crystal & symmetry & theory & predicted energy gap [eV] \\
\hline
Mg$_{4}$Si$_{6}$Se$_{12}$Te & No. 217 & ML-HSE06 & 3.36 \\
NaAgBi$_{10}$Se$_{16}$ & No. 2 & ML-HSE06 & 1.04 \\
Ba2Mg7F18 & P-1 & ML-HSE06 & 9.39 \\
Na$_{4}$Y$_{3}$NpS$_{8}$ & No. 166 & ML-HSE06 & 1.78 \\